ZrIr2 on AlGaAs2(110) was studied in ML-r²SCAN with HSE06 band edges (remark: this method failed a lab check), where its electron barrier equals 0.68 eV.
Within ML-r²SCAN+rVV10 with HSE06 band edges, a vanadium dopant on an In site in tetragonal Cu2InAlTe4 (space group I-4) (growth conditions most conducive to defect formation) (remark: further charges may be stable) is found to have a formation energy with Fermi level in mid gap of 0.72 eV.